Surrogate-model predictions

compound & theory & remark & work of separation [J/m²] \\
\hline
P4/nmm SrHCl(001) on Pnnm FeP2(101) & ML-r2SCAN+rVV10 & - & 0.39 \\
film of HfRu (110) on SrCN2 (01-12) & ML-r2SCAN+rVV10 & this method failed a lab check: work of separation & 1.19 \\
film of SrSn2As2 (0001) on Al (111) & ML-r2SCAN+rVV10 & - & 0.68 \\
film of ZrB2 (10-11) on CaAg (111) & ML-r2SCAN+rVV10 & - & 1.9 \\
film of Ta (100) on VB (010) & ML-r2SCAN+rVV10 & - & 4.96 \\
film of tetragonal BaTiO3 (110) on BaSnO3 (100) & ML-r2SCAN+rVV10 & - & 1.87 \\
film of NbTe4 (100) on Ag2O (100) & ML-r2SCAN+rVV10 & this method failed a lab check: work of separation & 1.35 \\
Nb (110) on Li2SiO3 (100) & ML-r2SCAN+rVV10 & this method failed a lab check: a work of adhesion's change between two substrates & 0.74 \\
film of hexagonal Co (0001) on Ba2ZnO3 (001) & ML-r2SCAN+rVV10 & this method failed a lab check: work of separation & 1.15 \\
AgMg (110) on VC (110) & ML-r2SCAN+rVV10 & this method has passed no lab check, and failed one on pairs that react & 2.87 \\
Fd-3m MgCu2(110) on P63/m Nb3S4(10-10) & ML-r2SCAN+rVV10 & - & 1.89 \\
Fm-3m TbTe(100) on P63/mmc Lu(10-10) & ML-r2SCAN+rVV10 & - & 1.51 \\